# Estimates from a network trained on simulations for real and hypothetical materials (not first-principles results)

Calculations on the (110) surface of SrMgBr4 (space group Cmc21) (from the bulk band edges) with ML-DFT (r2SCAN) yield a valence band maximum below the vacuum level of 7.42 eV.

Calculations on the (001) surface of Na2Cu3(P2O7)2 (space group P-1) (from the bulk band edges) with ML-r2SCAN+U yield a valence band maximum below the vacuum level of 6.95 eV.

With ML-hybrid DFT (HSE06), we obtain for the (12-32) surface of Mg6CdO7 (space group R-3m) (from the bulk band edges) a valence band maximum below the vacuum level of 5.62 eV.

With ML-hybrid DFT (HSE06), we obtain for the (40-1) surface of BiAl(BO3)2 (space group C2) (from the bulk band edges) a valence band maximum below the vacuum level of 8.75 eV.

Calculations on the (102) surface of RbCd4As3 (space group P4/mmm) (from the bulk band edges) with ML-r2SCAN+rVV10 yield a valence band maximum below the vacuum level of 4.02 eV.

With ML-hybrid DFT (HSE06), we obtain for the (130) surface of LiPr4IrO8 (space group Cmmm) (from the bulk band edges) (remark: 4f levels left out) a valence band maximum below the vacuum level of 4.27 eV.

Calculations on the (110) surface of Zn4Ta6N12Se (space group I-43m) (from the bulk band edges) with ML-hybrid DFT (HSE06) yield a valence band maximum below the vacuum level of 6.47 eV.

Calculations on the (10-11) surface of ordered CsYTe1.5Se0.5 (space group P3m1) (from the bulk band edges) with ML-r2SCAN+rVV10 yield a valence band maximum below the vacuum level of 4.17 eV.

Calculations on the (100) surface of BaPb(O2)2 (space group C2) (from the bulk band edges) with ML-hybrid DFT (HSE06) yield a valence band maximum below the vacuum level of 6.43 eV.

Calculations on the (100) surface of BaSnO2 (space group P21/c) (from the bulk band edges) with ML-DFT (r2SCAN) yield a valence band maximum below the vacuum level of 4.88 eV.

Calculations on the (100) surface of KPb2ClO6 (space group P21/c) (from the bulk band edges) with ML-hybrid DFT (HSE06) yield a valence band maximum below the vacuum level of 5.82 eV.

With ML-hybrid DFT (HSE06), we obtain for the (010) surface of CsZnO2 (space group P-1) (from the bulk band edges) a valence band maximum below the vacuum level of 3.95 eV.

Calculations on the (010) surface of CdAs2 (space group P21/c) (from the bulk band edges) with ML-hybrid DFT (HSE06) yield a valence band maximum below the vacuum level of 4.82 eV.

Calculations on the (100) surface of Ge3AsP2 (space group C2/m) (from the bulk band edges) with ML-r2SCAN+rVV10 yield a valence band maximum below the vacuum level of 5.00 eV.

Calculations on the (001) surface of K2Ni(H2Cl2O7)2·2H2O (space group P-1) (from the bulk band edges) with ML-hybrid DFT (HSE06) yield a valence band maximum below the vacuum level of 8.08 eV.

Calculations on the (010) surface of AgCdGaS3 (space group Cm) (from the bulk band edges) with ML-DFT (r2SCAN) yield a valence band maximum below the vacuum level of 5.61 eV.